Estimates, from a fitted model

For each compound: ML-estimated bandgap [eV]; ML-estimated static relative permittivity; ML-estimated elastic modulus E [GPa]; ML-estimated Debye temperature θ_D [kelvin]
TlSm$_{0.7}$Ce$_{0.3}$Te$_2$ [R-3m, no. 166]: 0.88 22 45.7 153
Li$_{0.4}$Na$_{0.6}$MgH$_3$: 4.70 10 70 633
CrSeBr: 1.33 10 41.1 213
SrSbNO$_2$: 2.54 14 87 311
Zn$_{1.007}$Te$_{0.9355}$Se$_{0.0095}$Sb$_{0.049}$: 2.06 11 60 227
Ag$_{2.82}$Cu$_{0.18}$PS$_3$: 2.27 13 26.6 165
Sr0.15Ga1.83Co0.97O4: 3.30 12 205 543
Pd$_3$RbAlBa$_4$F$_{24}$: 2.95 6.6 46.9 252
Zn$_{1.6}$Cd$_{1.4}$P$_2$ [P4$_2$/nmc, no. 137]: 0.99 19 77 268
Nd$_2$Ca$_3$B$_4$O$_{12}$: 6.12 12 122 490
Li$_{2.7}$As$_{0.5}$Se$_{0.5}$: 2.48 11 71 438
Cs$_6$SI$_4$: 3.83 6.6 16.5 111
Cd1.84Mn0.16P3Cl: 1.76 13 60 254
Ba$_2$As$_{1.77}$In$_{0.23}$S$_5$: 2.18 14 40.2 218
As2CuSe4: 1.01 17 30.7 176
Rb2SeF6: 4.92 6.3 23.3 192
LiCd$_{0.4}$GaZn$_{1.6}$O$_4$: 3.62 8 112 435
Nd$_{1.6}$Pr$_{0.4}$SO$_2$: 3.98 16 145 366
PbBa$_4$S$_3$: 1.10 17 52 193
Dy$_2$CaS$_4$: 2.81 15 83 287
CrAlB$_2$O$_6$: 4.05 7.8 314 873
GdYGa$_2$O$_6$: 4.88 14 189 471
LiBa2InS4: 3.16 13 59 255
BiO$_8$P$_2$Sc [I4$_1$/amd, no. 141]: 4.58 19 130 456
Y$_2$Sn$_3$Te$_2$PtSe$_7$: 0.81 21 47.9 189
Li2In2SiTe6: 1.59 11 31.2 169
Zn$_4$Cu$_3$Mn$_4$Te$_6$S$_5$: 1.01 14 54 216
PC$_3$Br$_{12}$Cl$_3$: 2.91 4.9 11.0 122
GdK$_2$Cl$_5$ [Pnma, no. 62]: 5.71 6.9 26.8 211
Al$_2$Ba$_3$P$_4$O$_{16}$: 6.77 8 92 418
Zn0.9Sr0.1Se: 2.57 10 67 256
Pb$_2$S$_{0.9}$Se$_{0.1}$O$_5$: 4.17 25 44.6 214